* TiPt8 on top of InAlP2 (001): ML-DFT (r2SCAN) interface energy -0.13 J/m²
* RuSb on top of Ge (001): ML-DFT (r2SCAN) interface energy 0.55 J/m²
* TaSn2 on top of c-BN (001): ML-DFT (r2SCAN) interface energy 4.40 J/m²
* YZn on top of BP (001): ML-DFT (r2SCAN) interface energy -0.15 J/m²
* NbCrN on top of AlAs (001): ML-DFT (r2SCAN) interface energy 0.49 J/m²
* Ni2B on top of H-terminated diamond (001): ML-DFT (r2SCAN) interface energy 2.56 J/m²
* V3Pt on top of 6H-SiC (0001): ML-DFT (r2SCAN) interface energy 1.79 J/m²
* ScSn2 on Si(111), with segregated Y: ML-DFT (r2SCAN) interface energy -0.02 J/m²
* HfMo2 on InAlP2(110): ML-DFT (r2SCAN) interface energy 0.27 J/m²
* Sn on top of InGaAs2 (001): ML-DFT (r2SCAN) interface energy 0.34 J/m²
* ReB2 on top of F-terminated diamond (111): ML-DFT (r2SCAN) interface energy -2.05 J/m²
* ErH2 on top of AlGaN2 (10-10): ML-DFT (r2SCAN) interface energy 0.57 J/m²
* ZrAs on top of ZnO (000-1): ML-DFT (r2SCAN) interface energy -2.64 J/m²
* HfZn2 on top of 6H-SiC (000-1): ML-DFT (r2SCAN) interface energy 0.99 J/m²
* Zr3Ir on top of CdTe (001): ML-DFT (r2SCAN) interface energy -0.07 J/m²
* ScPt on top of InP (001): ML-DFT (r2SCAN) interface energy 0.15 J/m²
* Rh2Si on AlSb(001): ML-DFT (r2SCAN) interface energy 0.47 J/m²
* V2AlC on top of CdTe (001): ML-DFT (r2SCAN) interface energy 0.71 J/m²
* Be5Au on top of AlAs (110): ML-DFT (r2SCAN) interface energy 1.15 J/m²
* VIr on top of AlN (0001): ML-DFT (r2SCAN) interface energy 2.22 J/m²
* NbAu2 on Si(001): ML-DFT (r2SCAN) interface energy 0.91 J/m²
* Pd5In3 on top of α-Ga2O3 (0001): ML-DFT (r2SCAN) interface energy 1.47 J/m²
* MnSi on top of c-BN (110): ML-DFT (r2SCAN) interface energy 4.47 J/m²
* HfSn on top of SiGe (001): ML-DFT (r2SCAN) interface energy 0.48 J/m²
* Pt2Ge on ZnSe(001): ML-DFT (r2SCAN) interface energy 0.95 J/m²
* MgAg on AlAs(001): ML-DFT (r2SCAN) interface energy 0.60 J/m²
* ScPt3 on top of β-Ga2O3 (010): ML-DFT (r2SCAN) interface energy 0.80 J/m²
* Pt2Ga3 on top of Ge (110): ML-DFT (r2SCAN) interface energy 0.69 J/m²
* NbB on top of AlN (10-10): ML-DFT (r2SCAN) interface energy 2.97 J/m²
* Hf2Ga3 on 3C-SiC(001): ML-DFT (r2SCAN) interface energy 2.04 J/m²
* VN on top of c-BN (001): ML-DFT (r2SCAN) interface energy 2.75 J/m²
* ZrSi on top of AlN (000-1): ML-DFT (r2SCAN) interface energy 2.29 J/m²